# A fitted model's guesses for real and hypothetical materials

Formula & Space group & System & Theory & Remark & Result \\
\hline
SnZrO4 & P2/c & Zr on Sn's site, in the growth that favours it most & ML-r²SCAN with HSE06 band edges & further charges may be stable & formation energy for EF in the middle of the band gap 0.0 eV \\
Sr₃Co₄O₉ & P1̄ & lithium interstitial & an ML model of the study of a defect (r²SCAN, against HSE06's band edges, with one trapped carrier's self-interaction removed) & further charges may be stable & defect formation energy for a midgap Fermi level, minimized over the allowed atomic chemical potentials 0.6 eV \\